Predictions of a model fitted to DFT for possibly hypothetical materials (not first-principles results):

Formula, Space group, Case, Method, Remark, Result
BaHf0.75Ge0.25O3/LaAl0.5Y0.5O3 on SrTiO3(001), -, -, an ML model of a dielectric-dependent hybrid + spin-orbit coupling, this method failed a lab check, electron barrier from the first layer into the second 1.16 eV
tetragonal Bi2OS2, P4/nmm, tin replacing bismuth, ML-HSE06, further charges may be stable, transition level above valence band (+1/0) 0.63 eV
(110) orthorhombic La3GeSi surface, Cmmm, -, ML-r2SCAN, -, surface energy 0.93 J/m2
44SiO2–36WO3–20ZnO glass (mol%), -, -, ML-r2SCAN+rVV10, a learned potential made the glass, Young's modulus 44.8 GPa
monoclinic YMg2I6, C2/m, -, ML-r2SCAN+U+rVV10, -, hole mass 2.79 m_e
non-crystalline W80Ni5Nb11Mo4, -, -, ML-r2SCAN, a learned potential made the glass; the modulus is about 15% above a fully relaxed glass's, Young's modulus 207 GPa
rhombohedral TiTaAs3O12, R3c, at 300 K, ML-r2SCAN, -, isotopically pure lattice thermal conductivity 1.45 W/(m K)
"BiScO3–Sr0.5Pb0.5Sn0.75Ge0.25O3 heterointerface, pseudomorphic on K0.5Na0.5Nb0.5Sb0.5O3(001)", -, -, an ML model of a dielectric-dependent hybrid + spin-orbit coupling, this method failed a lab check, electron barrier from the first layer into the second -0.96 eV
amorphous Sr0.8Al0.2O1.1 on ML MoTe2, -, -, ML-r2SCAN with hybrid band edges, a learned potential made the glass; this method failed a lab check, electron barrier 2.78 eV
PdAlRe4, P63mc, (11-20) surface, ML-r2SCAN, -, work function 4.67 eV
ML ZrS2/Sb(01-12) interface, -, -, ML-r2SCAN+rVV10, -, unrelaxed work of separation 0.37 J/m²
ML PtTe2/PtTe interface, -, -, ML-r2SCAN+rVV10 with HSE06 band edges, this method failed a lab check, electron barrier 0.79 eV
orthorhombic ZnNH2F, Pmm2, -, ML-r2SCAN+rVV10, -, shear modulus 12.9 GPa
monoclinic VAgCs2SeO3, Cc, -, ML-HSE06, -, predicted band gap 3.40 eV
Be3Si on amorphous HfO2, -, -, ML-r2SCAN, a learned potential made the glass, unrelaxed work of separation 3.09 J/m²
monoclinic Zr5BaO11, P2_1/c, -, ML-r2SCAN, -, hole mass 6.2 m_e
CaLa2Ag, Immm, -, ML-r2SCAN, -, bulk modulus 30.7 GPa
natrotantite (Ta4Na2O11), -, -, ML-r2SCAN, -, formation energy -3.00 eV/atom
orthorhombic GaZnF5, C222_1, fluorine self-interstitial, ML-r2SCAN with HSE06 band edges, further charges may be stable, transition level above valence band (+1/0) 1.20 eV
Ga32Si3Te50S15 glass, -, -, ML-r2SCAN+D3, a learned potential made the glass, predicted gap without tail states 1.32 eV
rhombohedral Sc2SiSe, R-3m, "neutral selenium-site vacancy, Se-rich", ML-r2SCAN+rVV10, -, formation energy 4.61 eV
orthorhombic YGe, Cmcm, -, ML-r2SCAN, -, phonon-limited resistivity at 300 K 27.2 μΩ cm
monoclinic titania (TiO2), C2/m, (20-1) surface, ML-r2SCAN, -, ionization energy 7.58 eV
Pm-3m TbMg(110) on R-3m Bi2Se3(0001), -, -, ML-r2SCAN+rVV10, this method failed a lab check, work of separation 2.33 J/m²